Values estimated by a neural network for known or invented materials

According to ML-r2SCAN, RhIr2Sr2 [Immm, no. 71] has a localised surface plasmon Q factor (−ε1/ε2) for 633 nm light of 0.04. At the ML-r2SCAN level, RhRuSc4 [P4/mmm, no. 123] shows a localised surface plasmon Q factor (−ε1/ε2) for 633 nm light of 0.09. According to ML-r2SCAN, AlPd2Sc [R-3m, no. 166] has a localised surface plasmon Q factor (−ε1/ε2) for 633 nm light of 0.52. According to ML-r2SCAN, Hf5BiP2 [I4/mcm] has a localised surface plasmon Q factor (−ε1/ε2) for 633 nm light of 0.03.